Surrogate-model predictions

Mo migration by the vacancy mechanism in TaN (P-6m2) (WC-type, on N's site, paired with a vacancy of N) was studied in estimated r2SCAN meta-GGA, where its migration barrier equals 4.55 eV. Within surrogate r2SCAN meta-GGA, interstitial oxygen (O_i) diffusion in diamond-cubic C (q=-2) is found to have a migration barrier of 2.37 eV. Within estimated HSE06 hybrid DFT, interstitial aluminum (Al_i) diffusion in zinc blende ZnS (q=+3) is found to have a migration barrier of 1.61 eV. Within ML-estimated r2SCAN meta-GGA, interstitial tungsten (W_i) diffusion in 3C-SiC (q=0) is found to have a migration barrier of 2.02 eV. Within estimated r2SCAN meta-GGA, interstitial tungsten (W_i) diffusion in tetragonal ZrO2 (q=+3) is found to have a migration barrier of 2.49 eV. Within ML-estimated r2SCAN meta-GGA, P migration by the interstitial mechanism in Ga2O3 (C2/m) (β-phase, charge +1) is found to have a migration barrier of 0.9 eV. Within ML-estimated r2SCAN meta-GGA, interstitial vanadium diffusion in α-quartz GeO2 (q=0) is found to have a migration barrier of 0.77 eV. Within ML-predicted HSE06 hybrid DFT, Ca migration by the interstitial mechanism in GaSb (F-43m) (zinc-blende, charge +2) is found to have a migration barrier of 1.24 eV. Within ML-r2SCAN meta-GGA, diffusion of hafnium-site indium via hafnium vacancies in monoclinic HfO2 (q=-5) is found to have a migration barrier of 2.27 eV. Diffusion of aluminum-site carbon via aluminum vacancies in θ-Al2O3 (q=-2) was studied in ML-r2SCAN meta-GGA, where its migration barrier equals 3.49 eV. Within ML-predicted HSE06 hybrid DFT, interstitial helium (He_i) diffusion in AlAs (q=0) is found to have a migration barrier of 0.85 eV. Within ML-predicted r2SCAN meta-GGA, interstitial carbon (C_i) diffusion in Si (q=-2) is found to have a migration barrier of 0.68 eV. Interstitial oxygen (O_i) diffusion in GaAs (q=-2) was studied in ML-estimated r2SCAN meta-GGA, where its migration barrier equals 1.79 eV. Within ML-r2SCAN meta-GGA, C migration by the interstitial mechanism in In2O3 (Ia-3) (bixbyite, charge 0) is found to have a migration barrier of 2.12 eV. Interstitial hafnium (Hf_i) diffusion in GaP (q=+1) was studied in surrogate r2SCAN meta-GGA, where its migration barrier equals 1.82 eV. Interstitial boron (B_i) diffusion in garnet Al5Y3O12 (q=+1) was studied in ML-estimated HSE06 hybrid DFT, where its migration barrier equals 1.31 eV. Diffusion of selenium-site arsenic via selenium vacancies in ZnSe (q=-1) was studied in ML-HSE06 hybrid DFT, where its migration barrier equals 2.4 eV. Within ML-predicted r2SCAN meta-GGA, diffusion of molybdenum-site barium via molybdenum vacancies in Mo is found to have a migration barrier of 1.94 eV. Within ML-r2SCAN meta-GGA, interstitial indium (In_i) diffusion in wurtzite BeO (q=+3) is found to have a migration barrier of 1.75 eV. Within ML-estimated r2SCAN meta-GGA, diffusion of germanium-site chlorine via germanium vacancies in Ge (q=+1) is found to have a migration barrier of 1.73 eV. Within estimated r2SCAN meta-GGA, interstitial hafnium (Hf_i) diffusion in rutile SnO2 (q=+3) is found to have a migration barrier of 1.37 eV. Diffusion of oxygen-site silicon via oxygen vacancies in rutile TiO2 (q=0) was studied in surrogate r2SCAN meta-GGA, where its migration barrier equals 1.8 eV. N migration by the interstitial mechanism in ZnO (P63mc) (wurtzite, charge -1) was studied in surrogate r2SCAN meta-GGA, where its migration barrier equals 1.35 eV. Diffusion of arsenic-site silicon via arsenic vacancies in ordered zinc blende In0.5Ga0.5As (q=+2) was studied in ML-predicted r2SCAN meta-GGA, where its migration barrier equals 2.09 eV.